Rough figures, taken from calculations and perturbed at random.

Next is a hydrogen interstitial defect (H_i) in sinoite (disilicon dinitride oxide), where approximate HSE06 hybrid DFT puts the metastable transition level below conduction band (+1/0) at 2.44 eV.
For the transition level above valence band (+4/+3) for a nitrogen atom occupying an oxygen lattice site adjacent to an aluminum atom occupying an indium lattice site (NO–AlIn) in c-indium(III) oxide (remark: the host may rearrange around Al_In–N_O(+4); the host may rearrange around Al_In–N_O(+3)), the approximate r2SCAN meta-GGA value is about 0.07 eV.
The predicted binding energy (positive if they attract) (between neutral defects) for S on As's site next to Te on As's site in CuAu-I ordered InGaAs2 (P-4m2, an ordered alloy), using approximate HSE06 hybrid DFT, is -0.46 eV.
Evaluating the metastable transition level below conduction band (0/-1) for a hydrogen interstitial defect adjacent to a hydrogen interstitial defect (H_i–H_i) in wurtzite beryllium oxide (P63mc) with approximate HSE06 hybrid DFT gives about 0.70 eV.
The short answer is that the approximate HSE06 hybrid DFT segregation energy (from the interior of AlAs) for B_Al or B_Ga at the AlAs/GaAs(001) interface (1.56×10¹⁴ per cm²) is about -0.13 eV.
The approximate PBE0 result for the transition level above valence band (+5/+3) of Hf on La's site next to N on O's site in hexagonal La2O3 (P-3m1) (remark: Hf_La–N_O(+5) may not be converged) is about 2.52 eV.
Our approximate HSE06 hybrid DFT estimate of the transition level below conduction band (-2/-3) for a vacancy on the aluminum sublattice adjacent to a hafnium atom occupying an aluminum lattice site (VAl–HfAl) in theta-aluminum oxide (C2/m) (remark: at or just beyond a band edge in HSE06) is about -0.2 eV.
Within approximate r2SCAN meta-GGA, the transition level above valence band (+2/0) for a hydrogen interstitial defect adjacent to a silicon atom occupying a gallium lattice site (H_i–Si_Ga) in gallium nitride comes to about 1.89 eV.
[approximate PBE0] The transition level above valence band (+1/-1) for a vacancy on the indium sublattice adjacent to a silicon atom occupying a gallium lattice site (VIn–SiGa) in IGZO (P2/m, an ordered alloy) (remark: Si_Ga–v_In(+1) can rearrange into a lower defect; the host may rearrange around Si_Ga–v_In(+1); Si_Ga–v_In can rearrange into a lower defect) is about 1.12 eV.
At the approximate HSE06 hybrid DFT level, the binding energy (positive if they attract) (Mg_Al(-1) + N_O(+1) → Mg_Al–N_O(0)) for a nitrogen atom occupying an oxygen lattice site adjacent to a magnesium atom occupying an aluminum lattice site (NO–MgAl) in alpha-aluminum oxide (R-3c) is about 0.7 eV.
[approximate r2SCAN meta-GGA] The energy relative to the main interface site (in place of Si, in the fifth atomic layer of Si) for Te in place of Ge or Si at the interface of Si0.5Ge0.5 on Si(110) (1.19×10¹⁴ per cm²) (remark: the alloy is an ordered stand-in) is 0.0 eV.
Method: approximate r²SCAN+rVV10 with HSE06 band edges; property: conduction offset (film less substrate); structure: P63/mmc InSe(0001) on R-3m NaTmS2(0001) (remark: 4f levels left out); value: about -2.6 eV.
